Estimates, from a fitted model

Columns: ML-estimated c-axis length [Å]; ML-estimated linear thermal expansion coefficient [×10⁻⁶ K⁻¹]
K1.1Rb1.9Sb2Au3 (space group R-3m) is 23.4 36
YTlNi (space group P-62m) is 3.72 15
GaSi (space group I41/a) is 8.4 11
Sr2CdCu2(YO4)2 (space group I4/mmm) is 16.0 13
DyMn4Ge6S2 (space group P6/mmm) is 9.3 13
Gd2W3O12 (space group P-421m) is 7.5 5.8
As2Co2Li (space group I4/mmm) is 10.6 17
FeMoN2 (space group P63/mmc) is 10.8 7.5
NaHgI3 (space group R-3) is 19.5 32
V2SiC (space group P63/mmc) is 12.6 10
KMn4P3 (space group R-3m) is 13.0 22
W0.7Mo0.3C (space group P-6m2) is 4.05 4.2
EuAuSi (space group P63/mmc) is 7.7 14
BeSiAs2 (space group I-42d) is 10.2 5.3
PrEr (space group P63/mmc) is 12.0 12
Eu2Al4Ge2H (space group I4/mmm) is 11.3 16
Sr2Br3(NO)2 (space group I4/mmm) is 11.2 27
Ce3NiAlS7 (space group P63) is 5.6 11
CeGa2Co2 (space group I4/mmm) is 10.2 12
MoSi2Sm6 (space group P-62m) is 7.0 11
BaH4N2 (space group I41/amd) is 10.0 18
Rb3W2Cl9 (space group P63/mmc) is 12.9 30
LaMn4Cr2Sn6 (space group P6/mmm) is 7.5 17
BaBPS5 (space group P3121) is 8.3 15